Properties predicted by machine learning (not first-principles results)

Calculations on the interface of Ga0.25Al0.75P with Ga0.9375Al0.0625As (substrate: GaAs(001)) with ML-HSE06 + spin-orbit coupling (remark: this method failed a lab check) yield a CBO (Al0.0625Ga0.9375As − Al0.75Ga0.25P) of 0.25 eV.
With ML-HSE06 + spin-orbit coupling, we obtain for the interface of Ga0.4375In0.5625As with Ga0.75Al0.25Sb (substrate: In0.81Al0.19As(001)) (remark: this method failed a lab check) a CBO (Al0.25Ga0.75Sb − In0.5625Ga0.4375As) of 1.07 eV.